Estimates from a network trained on simulations (not first-principles results).

When Ta4Ti2Al2Fe2As5Rh7 (F-43m) is calculated with ML-r2SCAN, the compression modulus is 196 GPa. We ran ML-r2SCAN+rVV10 on CsS(010) on Si(111), lattice match 4 (remark: this method failed a lab check) and found that its work of separation (WoS) is 1.22 J m⁻². When C₁₀H₁₈I₂O₄Sn (C2/c, #15) is calculated with ML-HSE06, the estimated bandgap energy is 4.42 eV. We ran ML-r2SCAN+rVV10 on single-layer GaTe contacted by Nb(110) and found that its work of adhesion W_adh for rigid separation is 1.38 J m⁻². When a NbS contact on Si(100), with interfacial Sc is calculated with ML-r2SCAN, the interface energy per unit area is 0.23 J m⁻². We ran ML-r2SCAN on Rb₂CaPbO₄ (P2/m, #10) and found that its enthalpy of formation is -1.82 eV atom⁻¹. We ran ML-r2SCAN and r2SCAN+rVV10 on Bi₂Te₂Se (R3̄m, #166) and found that its electronic dielectric constant is 20.4. We ran ML-HSE06 on Se₀.₅₃Ge₀.₂₈As₀.₁₉ glass (remark: a learned potential made the glass) and found that its estimated bandgap without tail states is 2.01 eV. When the (01-12) surface of Y3CN (R-3) is calculated with ML-r2SCAN, the surface energy γ is 1.06 J m⁻². We ran ML-G0W0 with spin-orbit coupling on Li₂SrGeS₄ (I4̄2m, #121) and found that its estimated bandgap energy is 4.10 eV. When the (110) surface plane of AuCuSiSe₃ (Cc, #9) is calculated with ML-RPBE, the E_ads(H) from RPBE is 0.34 eV. When HgMg₃SiSb₄ (I4₁/a, #88) is calculated with ML-r2SCAN, the average LTC at room temperature excluding isotope scattering, from r2SCAN Boltzmann transport calculations is 0.75 W/m·K.